Approximate values from a learned model (not first-principles results)

When Cr(110) on RuO2(100) (rutile structure) is calculated with ML-r²SCAN+rVV10 (remark: this method failed a lab check), the interfacial work of separation is 4.37 J/m^2.
We ran ML-r²SCAN+rVV10 on RuAl(110) on PbF2(111) (fluorite structure) (remark: this method failed a lab check) and found that its interfacial work of separation is 0.87 J/m^2.
When Fe(110)/N-terminated Ta₂N(1̄21̄1) (ε-Fe2N type) is calculated with ML-r²SCAN+rVV10 (remark: this method failed a lab check), the interfacial work of separation is 3.83 J/m^2.
We ran ML-r²SCAN+rVV10 on W(110)/LaB₆(111) (calcium hexaboride type) (remark: this method failed a lab check) and found that its interfacial work of separation is 3.27 J/m^2.
We ran ML-r²SCAN+rVV10 on Ni(001) on Li3PO4(010) (lithiophosphate structure) (remark: this method failed a lab check) and found that its interfacial work of separation is 0.80 J/m^2.
We ran ML-r²SCAN+rVV10 on In(101)/SrF₂(110) (fluorite type) (remark: this method failed a lab check) and found that its interfacial work of separation is 0.38 J/m^2.
When Ga(010)/Nb₂O₅(110) (B-type pentoxide type) is calculated with ML-r²SCAN+rVV10 (remark: this method failed a lab check), the interfacial work of separation is 0.80 J/m^2.
We ran ML-r²SCAN+rVV10 on RuAl(110)/MgWO₄(1̄11) (wolframite type) (remark: this method failed a lab check) and found that its interfacial work of separation is 1.11 J/m^2.
When Ni(001)/MoB₂(101̄4) (rhombohedral MoB₂ type) is calculated with ML-r²SCAN+rVV10 (remark: this method failed a lab check), the interfacial work of separation is 4.30 J/m^2.
When TiAl(101) on LaInO3(010) (orthorhombic perovskite structure) is calculated with ML-r²SCAN+rVV10 (remark: this method failed a lab check), the interfacial work of separation is 3.30 J/m^2.
When Ru(0001)/Ta-terminated Ta₂AlC(0001) (211 MAX type) is calculated with ML-r²SCAN+rVV10 (remark: this method failed a lab check), the interfacial work of separation is 6.12 J/m^2.
We ran ML-r²SCAN+rVV10 on Ru(0001) on MgF2(101) (rutile structure) (remark: this method failed a lab check) and found that its interfacial work of separation is 0.68 J/m^2.
When Bi(0001) on LaScO3(100) (orthorhombic perovskite structure) is calculated with ML-r²SCAN+rVV10 (remark: this method failed a lab check), the interfacial work of separation is 0.40 J/m^2.
We ran ML-r²SCAN+rVV10 on TiN(001)/Ta₂B(101) (CuAl2 type) (remark: this method failed a lab check) and found that its interfacial work of separation is 3.02 J/m^2.
When Ba(110)/BaO-terminated BaZrO₃(001) (cubic perovskite type) is calculated with ML-r²SCAN+rVV10 (remark: this method failed a lab check), the interfacial work of separation is 0.74 J/m^2.
When CoAl(110)/Pd₂Si(101̄1) (Fe2P type) is calculated with ML-r²SCAN+rVV10 (remark: this method failed a lab check), the interfacial work of separation is 2.97 J/m^2.
When Zn(0001) on C(001) (diamond structure) is calculated with ML-r²SCAN+rVV10 (remark: this method failed a lab check), the interfacial work of separation is 2.16 J/m^2.
We ran ML-r²SCAN+rVV10 on Fe(110)/Zr-terminated SrZrO₃(010) (orthorhombic perovskite type) (remark: this method failed a lab check) and found that its interfacial work of separation is 1.66 J/m^2.
We ran ML-r²SCAN+rVV10 on W(110)/In₂O₃(110) (bixbyite structure) (remark: this method failed a lab check) and found that its interfacial work of separation is 2.63 J/m^2.
When Mo(110)/RuB₂(110) (ruthenium diboride type) is calculated with ML-r²SCAN+rVV10 (remark: this method failed a lab check), the interfacial work of separation is 4.99 J/m^2.
When Co(0001)/HfO₂(101) (tetragonal zirconia structure) is calculated with ML-r²SCAN+rVV10 (remark: this method failed a lab check), the interfacial work of separation is 1.33 J/m^2.
We ran ML-r²SCAN+rVV10 on Ag(001)/Y₂Si₂O₇(110) (thortveitite type) (remark: this method failed a lab check) and found that its interfacial work of separation is 0.72 J/m^2.
We ran ML-r²SCAN+rVV10 on Ir(001) on ZrN(110) (rock salt structure) (remark: this method failed a lab check) and found that its interfacial work of separation is 4.54 J/m^2.
We ran ML-r²SCAN+rVV10 on Al(001)/PbO(001) (litharge type) (remark: this method failed a lab check) and found that its interfacial work of separation is 0.40 J/m^2.